Machine-learning estimates, not calculations

CoGa(110) (Pm-3m) grown on CuInS2(110) (I-42d) | surrogate r2SCAN+rVV10 (remark: this method failed a lab check: work of separation) | interface separation energy: 1.2 J m-2
Rb2TeCl6(100) (Fm-3m) grown on Li3Sb(100) (Fm-3m) | surrogate r2SCAN+rVV10 | interface separation energy: 0.8 J m-2
TbAs(100) (Fm-3m) grown on Ta2C(01-11) (P-3m1) | surrogate r2SCAN+rVV10 | interface separation energy: 2.1 J m-2
Sc(0001) on TiSi(001) (FeB structure) | surrogate r2SCAN+rVV10 (remark: this method has passed no lab check, and failed one on pairs that react) | work of interfacial separation per unit area: 3 J m-2
RuAl(110) on NiSi(111) (MnP structure) | surrogate r2SCAN+rVV10 (remark: this method has passed no lab check, and failed one on pairs that react) | work of interfacial separation per unit area: 4.2 J m-2
CoSi2(111) (Fm-3m) grown on AgScO2(01-12) (R-3m) | surrogate r2SCAN+rVV10 (remark: this method failed a lab check: work of separation) | interface separation energy: 1.5 J m-2
La2O3(110) (Ia-3) grown on ZnSe(110) (F-43m) | surrogate r2SCAN+rVV10 | interface separation energy: 1.2 J m-2
Pb3O4(100) (Pbam) grown on HfO2(11-1) (P21/c) | surrogate r2SCAN+rVV10 | interface separation energy: 1.1 J m-2
BiPO4(10-10) (P3121) grown on Rb2O(100) (Fm-3m) | surrogate r2SCAN+rVV10 | interface separation energy: 0.7 J m-2
Fm-3m Ag(111) on Fm-3m SnTe(100) | surrogate r2SCAN+rVV10 (remark: this method failed a lab check: work of separation) | interface separation energy: 1.1 J m-2
NbSe2(0001) (P63/mmc) grown on Ba3V2O8(0001) (R-3m) | surrogate r2SCAN+rVV10 (remark: this method failed a lab check: work of separation) | interface separation energy: 0.4 J m-2
NbB2(0001) (P6/mmm) grown on Al4CO4(110) (Cmc21) | surrogate r2SCAN+rVV10 (remark: this method failed a lab check: work of separation) | interface separation energy: 1.5 J m-2
BaAg2(121) (Imma) grown on Cu(100) (Fm-3m) | surrogate r2SCAN+rVV10 | interface separation energy: 2 J m-2
P63/mmc Hf(0001) on P-3m1 Ni2In3(01-11) | surrogate r2SCAN+rVV10 | interface separation energy: 3.1 J m-2
Ir2Si(100) (Pnma) grown on NiSb(10-10) (P63/mmc) | surrogate r2SCAN+rVV10 | interface separation energy: 3 J m-2
Ca2AsI(0001) (R-3m) grown on CaP(10-10) (P-62m) | surrogate r2SCAN+rVV10 | interface separation energy: 0.7 J m-2
BaAg5(11-21) (P6/mmm) grown on Rh(110) (Fm-3m) | surrogate r2SCAN+rVV10 | interface separation energy: 2.8 J m-2
NaCl(100) (Fm-3m) grown on SrZnF4(001) (I41/a) | surrogate r2SCAN+rVV10 | interface separation energy: 0.7 J m-2
Hf2Ge(112) (I4/mcm) grown on CaCN2(01-12) (R-3m) | surrogate r2SCAN+rVV10 (remark: this method failed a lab check: work of separation) | interface separation energy: 1.4 J m-2
P-421c Pd4S(110) on P42/mnm CoF2(101) | surrogate r2SCAN+rVV10 (remark: this method failed a lab check: work of separation) | interface separation energy: 1.1 J m-2
P42/mnm IrO2(110) on Pm-3m NiAl(110) | surrogate r2SCAN+rVV10 | interface separation energy: 3 J m-2
Rh(100) (Fm-3m) grown on CuGaS2(110) (I-42d) | surrogate r2SCAN+rVV10 (remark: this method failed a lab check: work of separation) | interface separation energy: 2.5 J m-2
RbTbS2(10-11) (R-3m) grown on RbLuSe2(10-11) (R-3m) | surrogate r2SCAN+rVV10 | interface separation energy: 0.7 J m-2
Ti3InN(100) (Pm-3m) grown on Mg(0001) (P63/mmc) | surrogate r2SCAN+rVV10 | interface separation energy: 2 J m-2